{"compound": "SrGeO3/K0.5Ag0.5NbO3 on SrTiO3(001)", "method": "an ML model of a dielectric-dependent hybrid with spin–orbit coupling", "remark": "this method failed a lab check", "hole barrier from the first layer into the second [eV]": -0.37}
{"compound": "Sr0.5Pb0.5Hf0.5Sn0.5O3/SrTi0.5Sn0.5O3 heterojunction, strained to SrTiO3 (001)", "method": "an ML model of a dielectric-dependent hybrid with spin–orbit coupling", "remark": "this method failed a lab check", "hole barrier from the first layer into the second [eV]": 1.09}
{"compound": "PbTiO3/CaZrO3 heterojunction, strained to K0.5Ag0.5TaO3 (001)", "method": "an ML model of a dielectric-dependent hybrid with spin–orbit coupling", "remark": "this method failed a lab check", "hole barrier from the first layer into the second [eV]": 1.51}
{"compound": "β-Al0.5In0.5GaO3/β-Al1.5In0.25Ga0.25O3 on β-In0.25Ga1.75O3(010)", "method": "an ML model of a dielectric-dependent hybrid with spin–orbit coupling", "remark": "this method failed a lab check", "hole barrier from the first layer into the second [eV]": 0.37}
{"compound": "La0.5Bi0.5Lu0.5Y0.5O3/AgNbSe3 heterojunction, strained to PbZrO3 (001)", "method": "an ML model of a dielectric-dependent hybrid with spin–orbit coupling", "remark": "this method failed a lab check", "hole barrier from the first layer into the second [eV]": 0.22}
{"compound": "β-Al0.5In0.25Ga1.25O3/β-In0.25Al0.75GaO3 heterojunction, strained to β-Al1.25In0.25Ga0.5O3 (−201)", "method": "an ML model of a dielectric-dependent hybrid with spin–orbit coupling", "remark": "this method failed a lab check", "hole barrier from the first layer into the second [eV]": 0.10}
{"compound": "β-Al0.5In0.25Ga1.25O3/β-Ga1.25Al0.75O3 heterojunction, strained to β-Al0.75In0.25GaO3 (010)", "method": "an ML model of a dielectric-dependent hybrid with spin–orbit coupling", "remark": "this method failed a lab check", "hole barrier from the first layer into the second [eV]": 0.08}
{"compound": "PbTi0.25Zr0.75O3/SrZrO3 heterojunction, strained to CaSnO3 (001)", "method": "an ML model of a dielectric-dependent hybrid with spin–orbit coupling", "remark": "this method failed a lab check", "hole barrier from the first layer into the second [eV]": 1.40}